Na3Ca2PaS6 [C2/m] by ML-r2SCAN => r2SCAN gap without the coupling 2.37 eV
Cs3Hg2F7 [P1] by ML-r2SCAN => r2SCAN gap without the coupling 2.12 eV